Estimates from a network trained on simulations for real and hypothetical materials.

| Crystal | Space group | Case | Method | Result |
|---|---|---|---|---|
| AlSc2Ge | Pm-3m | - | ML-r²SCAN | plasma frequency 4.49 eV |
| YAs/CdTe(110) Schottky junction | - | - | ML-r²SCAN | interfacial energy σ 0.12 J/m² |
| bcc Mo | - | Mn in dilute solid solution | ML-r²SCAN | solution energy relative to the elemental solute 0.24 eV |
| La10Zn2SnPd4Rh4 | P-4m2 | - | ML-r²SCAN | plasma frequency 2.63 eV |